Learned estimates of DFT results for materials that may not exist.

Formula & Space group & Theory & CBM effective mass [m_e] \\
\hline
Al₄As₁₆Ca₁₀CdIn₄Te & R3m, no. 160 & ML-r²SCAN+rVV10 & 0.35 \\